Approximate values: calculated results with some random noise added.

The approximate r²SCAN number for the partition energy (inside Ge less inside Si) of Li_i at the Ge/Si(110) heterointerface (2D concentration of 1.59×10¹⁴ atoms per cm²) is 0.02 eV.
The unrelaxed work of separation that approximate r²SCAN assigns to Nb3Mo deposited on SiO2 (remark: a learned potential made the glass) is about 2.49 J/m².
In the case of Al on Si's site next to Mg on Si's site in α-quartz SiO2 (P3221) (remark: the host may rearrange around Al_Si–Mg_Si(+2); the host may rearrange around Al_Si–Mg_Si(+1)), the transition level below conduction band (+2/+1) from approximate HSE06 is about 7.37 eV.
Using approximate dielectric-dependent hybrid with spin–orbit coupling, we find that the hole barrier from the first layer into the second for a KNbO3/Ba0.5Pb0.5SnO3 heterostructure, (001) orientation, at the in-plane lattice constant of PrScO3 is -0.1 eV.
Checked the approximate HSE06 binding energy (positive if they attract) (between neutral defects) for an Y-on-Hf substitution complexed with a S-on-O substitution (Y(Hf)–S(O)) in monoclinic HfO2 (P2_1/c) (remark: a level of S_O–Y_Hf may be missing) and got 2.0 eV.
Turning to a Ru (11-21) grain boundary with interstitial S at sites 1 and 2 and substitutional S at both the loose and tight sites, the approximate r2SCAN (Ansatz, on a learned potential's structure, coarse mesh) segregation energy per defect amounts to -2.31 eV.
Based on approximate r²SCAN, the segregation energy (from the interior of Si) for Be substituting for Si at the interface between GaP and the Si(001) substrate (2D concentration of 1.69×10¹⁴ atoms per cm²) is estimated at about -1.04 eV.
Using approximate r2SCAN+rVV10 with HSE06 band edges, we find that the electron barrier from the lower sheet into the upper for PtSSe/PdS2 bilayer is -0.2 eV.
What does approximate HSE06 give for the binding energy (positive if they attract) (Fermi level at the valence band's top) of a Si-on-B substitution complexed with a Mg-on-B substitution (Si(B)–Mg(B)) in h-BN (P6_3/mmc)? about 0.24 eV.
The migration barrier (in all three dimensions) for Ta hopping between interstitial positions in Si (neutral charge state, unpaired electrons: 1) (remark: If the spin changes on the way, to 3 unpaired electrons, the barrier in r2SCAN could be as low as 2.43 eV; If the spin changes on the way, to 3 unpaired electrons, the barrier in HSE06 could be as low as 2.36 eV), according to approximate r²SCAN, is 2.83 eV.
We consider the B-doped a-Ti0.50Si0.50/Si contact (sample 23, dopant on Si site 1 in plane 3, with 4 Si neighbors), for which the approximate r2SCAN (Ansatz, unrelaxed) shift of the electron barrier is about 0.35 eV.
The predicted hole barrier for Bi2Ru2O7(111) [Fd-3m] on an Ag3PS4(010) [Pmn2_1] substrate (remark: this method failed a lab check: a barrier's change between two metals on one substrate), using approximate r2SCAN+rVV10 with HSE06 band edges, is about 0.97 eV.
Based on approximate HSE06, the partition energy (inside Si0.5Ge0.5 less inside Si) for phosphorus occupying Ge or Si lattice sites at the interface of Si0.5Ge0.5 on (111)-oriented silicon (2D concentration of 1.95×10¹⁴ atoms per cm²) (remark: the alloy is an ordered stand-in) is estimated at 0.26 eV.
Next is the Si0.5Ge0.5/Si(001) interface containing O interstitials (2D concentration of 1.69×10¹⁴ atoms per cm²) (remark: the alloy is an ordered stand-in), where approximate r²SCAN puts the shift of the band offsets (Si0.5Ge0.5 less Si) at 0.1 eV.
For N on O's site next to Zr on Sc's site in cubic Sc2O3 (Ia-3), we find the approximate r²SCAN metastable transition level above valence band (-1/-2) to be 4.19 eV.
